Estimates for ideal, clean interfaces

Formula; Theory; Remark; Work of separation (WoS) [J m⁻²]
hexagonal TaS2(0001) on an orthorhombic ScAlN2(110) [wurtzite (10-10)] substrate; estimated r2SCAN+rVV10; this method failed a lab check: work of separation; 0.84
rhombohedral CaMgC2O6(10-11) on a monoclinic Nb2O5(100) substrate; estimated r2SCAN+rVV10; -; 0.77